These calculated values have been blurred a little, so none is exact

Within approximate HSE06, a Ta–C defect pair (TaHf–CO) in polar orthorhombic HfO₂ (Pca2₁) (remark: some electrons of C_O–Ta_Hf(-5) may be the host's own; C_O–Ta_Hf(-5) may not be converged; some electrons of C_O–Ta_Hf(-7) may be the host's own; C_O–Ta_Hf(-7) may not be converged) is found to have a (5-/7-) transition level below the conduction band of 0.44 eV.
Within approximate HSE06, a F–Al defect pair (Fᵢ–Al(Ga)) in wurtzite GaN (remark: Al_Ga–F_i can rearrange into a lower defect) is found to have a (+/-) transition level below the conduction band of 2.67 eV.
Within approximate HSE06, a Zr–Ti defect pair (ZrAl–TiAl) in α-Al₂O₃ is found to have a (+/0) donor level below the conduction band of 3.6 eV.
A vacancy–Al defect pair (VO–AlSi) in hafnon (HfSiO₄) was studied in approximate HSE06, where its (2+/+) double donor level below the conduction band equals 7.13 eV.